Neural-network predictions for real and hypothetical materials (not simulated directly)

- h-BN monolayer/Ag(100): ML-r²SCAN+rVV10 Wad (unrelaxed) 0.39 J/m2
- amorphous Si0.68B0.17Al0.09Ba0.06O1.316N0.329: ML-r²SCAN+rVV10 (remark: a learned potential made the glass) tensile modulus 77 GPa
- Cu3Sn4Pd2Pt8 (Fm-3m), platinum–palladium anti-site defect pair, charge: 0: ML-r²SCAN+rVV10 formation energy of a pair of neighbouring anti-site defects 0.07 eV
- C12H10Cl2N2S2 (Cc): ML-HSE06 predicted E_gap 3.73 eV
- Cu11Nb6O26 (P-1): ML-r2SCAN shear modulus of elasticity 43.7 GPa
- SrSn3S4O3 (Fmm2): ML-HSEsol formation enthalpy -1.28 eV/atom
- MgRuF7 (P212121): ML-r²SCAN+rVV10 predicted E_gap 1.85 eV
- Hf2PS2 (P-3m1): ML-r²SCAN+rVV10 Drude plasma frequency 3.79 eV
- amorphous Si61B39 oxynitride with 5% N: ML-r²SCAN+rVV10 (remark: a learned potential made the glass) dens. 2.09 g/cc
- Hf6Sc5P3N(10-12) surface (P3m1): ML-r2SCAN specific surface energy 1.71 J/m2
- Zr2Cr3Pd13 (P-62m): ML-r2SCAN shear modulus of elasticity 61 GPa
- Pmn21 Te2SO7(010) on P-31m BaSb2O6(11-20): ML-r²SCAN+rVV10 with HSE06 band edges valence band lineup (film measured from the substrate) -0.96 eV
- AlSnTaO6 (P21212): ML-HSE06 predicted E_gap 4.87 eV
- amorphous SiO2–HfO2 dielectric stack incorporating a layer of Po–Rb–O with cation fractions of 50% Po and 50% Rb: ML-r2SCAN (remark: a learned potential made the glass; this method failed a lab check; the HfO2 is largely crystalline) Vt shift -1.514 V
- Cu2V6O15 (P-1): ML-r²SCAN+U (remark: without LO-TO splitting) top zone-centre optical mode 912 cm-1
- CuScSnTe3(001) surface (P21), from the bulk band edges: ML-r²SCAN+rVV10 ionization potential 4.60 eV
- SeO2(001) surface (Pbca), from the bulk band edges: ML-r²SCAN+rVV10 ionization potential 6.82 eV
- Ca4ZrO6 (R-3c), T = 300 K: ML-r2SCAN phonon thermal conductivity of the isotopically pure crystal 2.07 W/m-K
- Ga0.1875In0.8125As/GaSb0.6875As0.3125 interface on a (001) InP substrate: ML-HSE06 + SOC (remark: this method failed a lab check) conduction band lineup (second layer measured from the first layer) 0.71 eV
- SnSe monolayer/Cr(110): ML-r²SCAN+rVV10 Wad (unrelaxed) 4.11 J/m2
- LaPd (Pm-3m): ML-r2SCAN (remark: without LO-TO splitting) top zone-centre optical mode 105 cm-1
- Lu3MnO6 (P6/mmm), T = 300 K: ML-r2SCAN phonon thermal conductivity of the isotopically pure crystal 5.4 W/m-K
- amorphous Bi10Sb43Se43S4 (at.%): ML-r²SCAN+rVV10 (remark: a learned potential made the glass) energy of formation from the elements -0.15 eV/atom
- amorphous Y36Zn26Se38: ML-r²SCAN+rVV10 (remark: a learned potential made the glass) tensile modulus 60 GPa